Neural-network predictions for known or invented materials (not first-principles results):

Os (0001) deposited on Ta2O5 (111) was studied in ML-r2SCAN+rVV10 with HSE06 band edges, where its electron barrier equals 1.37 eV.
Within ML-r2SCAN meta-GGA, Y8Al7SbO24 (space group P-1, triclinic) is found to have a static dielectric constant of 23.6.
Sb substituting for Se (SbSe) in kesterite Cu2BeSnSe4 was studied in ML-DD-RSH-CAM (remark: further charges may be stable), where its transition level above valence band (0/-1) equals 1.01 eV.
AgHgCdInS4 (space group Pc, monoclinic) was studied in ML-r2SCAN+rVV10, where its hole mass equals 1.08 m_e.
Within ML-r2SCAN+rVV10, an In (101) (I4/mmm)/GeO2 (110) (P42/mnm) junction (remark: this method failed a lab check) is found to have a work of separation of 1.04 J/m².
Within ML-r2SCAN meta-GGA, amorphous Zr30.8Pb1.7Hf1.4O66.1 (remark: a learned potential made the glass) is found to have a static dielectric constant of 24.2.
TiMoCrAl2C2 (space group P3m1, trigonal) was studied in ML-HSE06 hybrid DFT, where its predicted band gap equals 0.00 eV.
amorphous Ge24In15Se50S11 was studied in an ML model of a learned potential, where its density equals 4.49 g/cm³.
NbCoIrGa (space group I-4m2, tetragonal) was studied in ML-r2SCAN meta-GGA, where its plasma frequency equals 2.15 eV.
amorphous Te56Ta26Ti18 oxide was studied in ML-r2SCAN+rVV10 (remark: a learned potential made the glass), where its formation energy equals -2.03 eV/atom.
Within ML-r2SCAN meta-GGA, the (10-1) surface of CsAuO (space group C2/m) is found to have an ionization energy of 3.24 eV.
Within ML-r2SCAN+U, CoBO3 (space group R-3c, rhombohedral) (remark: without LO-TO splitting) is found to have a highest zone-center phonon of 1276 cm⁻¹.
BaCaReN3 (space group P63/mmc, hexagonal) was studied in ML-r2SCAN meta-GGA, where its electron effective mass equals 1.36 electron masses.
a BiOF (001) (P4/nmm)/NbFeSb (100) (F-43m) junction was studied in ML-r2SCAN+rVV10 (remark: this method failed a lab check), where its work of separation equals 1.05 J/m².
amorphous gallium-tellurium-sulfur (35 at.% Ga, 21 at.% Te and 44 at.% S) was studied in ML-r2SCAN+rVV10 (remark: a learned potential made the glass), where its density equals 4.12 g/cm³.
Within ML-r2SCAN+rVV10 with HSE06 band edges, a BaTiO3 (100) (P4mm)/CaTe (100) (Fm-3m) stack is found to have a valence offset (film less substrate) of -3.05 eV.